Estimates for ideal, clean interfaces

| Compound | Functional | Work of separation [J m⁻²] |
|---|---|---|
| hexagonal NbN (101̄0) on orthorhombic AuSn₄ (001) | estimated r²SCAN+rVV10 | 0.9 |